Estimated by a model fitted to DFT

{"formula": "MgO", "sg": "Fm-3m", "case": "Be on Mg's site next to F on O's site", "xc": "ML-predicted HSE06", "binding energy (positive if they attract) (Be_Mg(-1) + F_O(+1) + e⁻ → Be_Mg–F_O(-1)) [eV]": 1.23}
{"formula": "beta-Ga2O3", "case": "Sb(Ga)-V(Ga) complex", "xc": "ML-estimated HSE06", "binding energy (positive if they attract) (Sb_Ga(+2) + v_Ga(0) → Sb_Ga–v_Ga(+2)) [eV]": 0.84}
{"formula": "YF3", "sg": "Pnma", "case": "Nb migration by the interstitial mechanism, orthorhombic, charge +1", "xc": "estimated r2SCAN", "migration barrier [eV]": 1.47}
{"formula": "zincblende AlAs", "case": "Cl(As)-Sn(Al) complex", "xc": "ML-HSE06", "binding energy (positive if they attract) (Cl_As(+1) + Sn_Al(+1) → Cl_As–Sn_Al(+2)) [eV]": -0.04}
{"formula": "fluorite-type CaF2", "sg": "#225", "case": "migration of the potassium interstitial, +1 charge state", "xc": "surrogate HSE06", "migration barrier [eV]": 1.99}
{"formula": "sapphire (Al2O3)", "case": "La(Al)-Sc(Al) complex", "xc": "surrogate HSE06", "binding energy (positive if they attract) (between neutral defects) [eV]": 0.22}
{"formula": "LaAlO3", "sg": "R-3c", "case": "Ta migration by the interstitial mechanism, rhombohedral, charge +3", "xc": "ML-predicted r2SCAN", "migration barrier [eV]": 2.06}
{"formula": "diamond-cubic Ge", "sg": "#227", "case": "Fe(i)-Li(i) complex", "xc": "ML-predicted HSE06", "binding energy (positive if they attract) (Fe_i(+1) + Li_i(+1) → Fe_i–Li_i(+2)) [eV]": -0.11}
{"formula": "anatase TiO2", "sg": "#141", "case": "P(O)-Y(Ti) complex", "xc": "estimated HSE06", "remark": "shallow levels aren't counted", "transition level above valence band (+2/+1) [eV]": 2.8}
{"formula": "molybdenite (MoS2)", "sg": "#194", "case": "Cl(S)-W(Mo) complex", "xc": "ML-estimated HSE06", "remark": "shallow levels aren't counted", "transition level above valence band (+1/0) [eV]": 0.82}
{"formula": "zincblende GaSb", "sg": "#216", "case": "C(Sb)-V(Sb) complex", "xc": "ML-estimated HSE06", "binding energy (positive if they attract) (between neutral defects) [eV]": 0.95}
{"formula": "tetragonal SrTiO3", "sg": "I4/mcm", "case": "Fe on Ti's site next to interstitial C", "xc": "ML-estimated HSE06", "binding energy (positive if they attract) (Fe_Ti(-1) + C_i(+4) → Fe_Ti–C_i(+3)) [eV]": 0.55}
{"formula": "zincblende ZnSe", "sg": "#216", "case": "zinc-vacancy-assisted migration of zinc-site molybdenum, neutral", "xc": "estimated r2SCAN", "migration barrier [eV]": 1.74}
{"formula": "zircon-type ZrSiO4", "case": "Ta(Zr)-V(Si) complex", "xc": "estimated HSE06", "binding energy (positive if they attract) (Ta_Zr(+1) + v_Si(-4) → Ta_Zr–v_Si(-3)) [eV]": 1.91}
{"formula": "monoclinic HfO2", "case": "Be(Hf)-H(i) complex", "xc": "ML-HSE06", "binding energy (positive if they attract) (Be_Hf(-2) + H_i(+1) → Be_Hf–H_i(-1)) [eV]": 1.56}
{"formula": "zincblende GaP", "sg": "#216", "case": "phosphorus-vacancy-assisted migration of phosphorus-site tellurium, -2 charge state", "xc": "surrogate r2SCAN", "migration barrier [eV]": 3.34}
{"formula": "wurtzite GaN", "sg": "#186", "case": "V(N)-Li(i) complex", "xc": "ML-estimated HSE06", "binding energy (positive if they attract) (Fermi level at the conduction band's bottom) [eV]": 1.29}
{"formula": "c-BN", "case": "V(N)-Na(i) complex", "xc": "ML-predicted HSE06", "remark": "shallow levels aren't counted", "transition level below conduction band (0/-1) [eV]": 0.52}
{"formula": "wurtzite AlN", "sg": "P63mc", "case": "Br on N's site next to Sc on Al's site", "xc": "ML-predicted HSE06", "binding energy (positive if they attract) (between neutral defects) [eV]": 0.44}
{"formula": "low quartz (SiO2)", "case": "Ge(Si)-Li(i) complex", "xc": "estimated HSE06", "remark": "shallow levels aren't counted", "transition level above valence band (+1/-1) [eV]": 5.45}
{"formula": "ordered Hf0.5Zr0.5O2", "sg": "#7", "case": "Be(Hf)-Be(Hf) complex, an ordered alloy", "xc": "ML-HSE06", "binding energy (positive if they attract) (Fermi level at the conduction band's bottom) [eV]": -0.2}
{"formula": "InGaZnO4", "sg": "#10", "case": "Hf(In)-P(In) complex, an ordered alloy", "xc": "ML-predicted HSE06", "binding energy (positive if they attract) (Fermi level at the valence band's top) [eV]": -0.17}
{"formula": "cubic diamond (C)", "case": "complex of a substitutional magnesium atom and a substitutional vanadium atom", "xc": "estimated HSE06", "remark": "shallow levels aren't counted", "transition level above valence band (+1/0) [eV]": 2.24}
{"formula": "CuAu-I ordered In0.5Ga0.5As", "case": "Fe(Ga)-O(i) complex, an ordered alloy", "xc": "estimated HSE06", "binding energy (positive if they attract) (Fe_Ga(-1) + O_i(0) → Fe_Ga–O_i(-1)) [eV]": 0.12}